Surrogate-model predictions

* 4H-SiC, Ba_Si + V_Si complex with charge 0: ML-r2SCAN kinetic barrier to long-range diffusion 5.12 eV
* TaC [Fm-3m], Ni on the Ta site paired with a Ta vacancy, rock-salt: ML-estimated r2SCAN rate-limiting migration barrier 4.04 eV